Machine-learning estimates, not calculations

monoclinic ZrO2 (P21/c), complex of the Ge-on-Zr substitution and the C_Zr substitutional defect at nearest-neighbour separation
functional: estimated HSE06
remark: shallow levels aren't counted
ε(-4/-6) measured down from the conduction band edge: 0.07 eV

α-Al2O3, interstitial O in the first coordination shell of one Te atom in place of a host O atom
functional: surrogate HSE06
remark: shallow levels aren't counted
depth of the +2/+1 level below the CBM: 6.03 eV

zircon, ZrSiO4, substitutional Cu on the Zr site with a single Al atom replacing Si as its nearest neighbour
functional: ML-HSE06
remark: shallow levels aren't counted
distance of the 0/-1 level below the conduction band: 5.55 eV

silicon, substitutional Cl atom next to vanadium in an interstitial position
functional: surrogate DFT-HSE06
remark: shallow levels aren't counted
(+1/0) CTL below the CBM: 0.47 eV

cubic Y2O3, Al occupying one Y site directly beside substitutional Ta on the Y site
functional: surrogate HSE06
remark: shallow levels aren't counted
E_C − ε(0/-1): 0.47 eV

quartz-type GeO2, vacancy of O next to interstitial Be
functional: ML-predicted HSE06
remark: shallow levels aren't counted
transition level below conduction band (+4/+2): 3.94 eV

zinc-blende GaAs, complex of a Fe_Ga substitution and a Nb atom occupying a Ga site
functional: ML-predicted HSE06
remark: shallow levels aren't counted
distance of the +1/0 level below the conduction band: 0.73 eV

4H-SiC, F-on-C substitution and K at an interstitial site side by side
functional: ML-predicted HSE06
remark: shallow levels aren't counted
CBM-referenced depth of ε(+1/0): 0.8 eV

β-Si3N4, substitutional La on the Si site in the first coordination shell of Fe at an interstitial site
functional: estimated HSE06
remark: shallow levels aren't counted
E_C − ε(0/-1): 1.98 eV

monoclinic HfO2, La_Hf-V_Hf pair
functional: ML-HSE06
remark: shallow levels aren't counted
transition level below conduction band (0/-1): 4.57 eV